Surrogate-model predictions

surrogate HSE06 predicts that the first-neighbour pair formed by the Al_C substitutional defect and Na occupying one C site in 4H-SiC [P63mc] (remark: shallow levels aren't counted) has a location of ε(-1/-2) above the valence band edge of 2.07 eV.

surrogate HSE06 gives a Cr atom at an interstitial site paired with a Mn atom at an interstitial site in HfO2 [Pca21] a pair binding energy at total charge -5 of -0.05 eV.

ML-HSE06 gives Fe in interstitial configuration in the 0 charge state in ZrO2 (tetragonal) a rate-limiting migration barrier of 1.37 eV.

estimated HSE06 predicts that the Zn_Ga substitutional defect in the first coordination shell of the Cd-on-Ga substitution in wurtzite GaN has a binding energy of the complex formed via Cd_Ga(+1) + Zn_Ga(0) → Cd_Ga–Zn_Ga(+1) of 0.43 eV.

ML-predicted HSE06 gives the Ag interstitial in the 0 charge state in θ-Al2O3 a migration energy of 0.18 eV.